According to ML-r²SCAN+rVV10 with HSE06 band edges, a Ce substitutional on Ge in Al$_5$GeAs$_3$S$_5$ in Fdd2 (remark: further charges may be stable) has an ε(0/-1) − Ev of 1.60 eV. According to ML-hybrid DFT (HSE06), RbGeBr3 (rubidium germanium bromide) in R3m, No. 160 has a predicted energy gap of 1.48 eV.